Estimated by a model fitted to DFT

- 4H-SiC, yttrium replacing a carbon atom paired with a missing carbon atom: estimated HSE06 (remark: shallow levels aren't counted) E(+3/+2) − E_VBM 0.54 eV
- baddeleyite-type HfO2, W substituting for Hf as a nearest neighbour of W occupying one Hf site: surrogate HSE06 (remark: shallow levels aren't counted) thermodynamic +2/+1 level above the valence band 3.28 eV
- α-Al2O3, nearest-neighbour pair of Br occupying one O site and the Sn_Al substitutional defect: ML-predicted HSE06 (remark: shallow levels aren't counted) +2/0 level, VBM-referenced 5.1 eV
- wurtzite GaN, Mn on the Ga sublattice and one Mn atom in place of a host Ga atom side by side: surrogate HSE06 fixed-charge binding energy for Mn_Ga(+1) + Mn_Ga(+1) → Mn_Ga–Mn_Ga(+2) 0.15 eV